Surrogate-model predictions

formula  method  work of separation [J/m²]
GeO$_{2}$(01$\bar{1}$1) [P3$_{1}$21] with a Si$_{2}$CN$_{4}$(100) [Aea2] overlayer  ML-predicted r2SCAN+rVV10  1.8
YGe(111) [Cmcm] with a TbAs(100) [Fm$\bar{3}$m] overlayer  ML-predicted r2SCAN+rVV10  1.3
Fm-3m Co2MnGa(110) on Pm-3m BaMoO3(110)  ML-predicted r2SCAN+rVV10  2.1
Be(0001) [P6$_{3}$/mmc] with a NiSb$_{2}$(110) [Pnnm] overlayer  ML-predicted r2SCAN+rVV10  2.1